Calculated results with some random noise added

The Zr_Al–V_Al complex in charge state -2 in Al2O3 in R-3c (corundum) was studied in approximate r2SCAN, where its migration energy (in all three dimensions) equals 2.6 eV.
Within approximate r2SCAN, Ga_i [+1] in La2O3 in P-3m1 (hexagonal) is found to have a migration barrier (within the (0 0 1) plane) of 1.34 eV.
Within approximate r2SCAN, interstitially diffusing Al with charge +1 in BN (zinc-blende) (remark: At the highest saddle the closed shell isn't the lowest electronic state) is found to have a migration barrier (in all three dimensions) of 4.29 eV.
Within approximate r2SCAN, the +1 state of interstitially diffusing Ag in 3C-SiC is found to have a hopping barrier for long-range diffusion (in all three dimensions) of 1.12 eV.
Within approximate HSE06, Co migration by the interstitial mechanism in SrTiO3 in I4/mcm (tetragonal, charge +2, unpaired electrons: 1) (remark: The search reached its limit of time before it had tried every likely hop, so a lower path is likelier than usual; If the spin changes on the way, to 3 unpaired electrons, the barrier in r2SCAN could be as low as 1.56 eV; If the spin changes on the way, to 3 unpaired electrons, the barrier in HSE06 could be as low as 1.48 eV) is found to have a migration energy (in all three dimensions) of 1.85 eV.
Within approximate r2SCAN, In migration by the interstitial mechanism in YOF in R-3m (rhombohedral, charge +1) is found to have a migration enthalpy (within the (0 0 1) plane) of 1.09 eV.
The +4 state of interstitially diffusing Sn in HfO2 in P21/c (monoclinic) was studied in approximate r2SCAN, where its migration energy (within the (-1 0 2) plane) equals 1.9 eV.
Interstitial gold diffusion in GeO2 in P42/mnm (rutile, charge +1) was studied in approximate HSE06, where its migration barrier (along [0 0 1]) equals 0.36 eV.